Values estimated by a neural network for real and hypothetical materials (not simulated directly)

## interface of InGaAs (In fraction 0.8125) with In0.375Al0.625As0.75P0.25, pseudomorphic on InAs(001)
ML-HSE06+SOC results
remark: this method failed a lab check
hole barrier from the first layer into the second: 0.18 eV

## YPt4Al(221) (space group F-43m, No. 216)
ML-RPBE results
adsorption energy of N by RPBE: -0.15 eV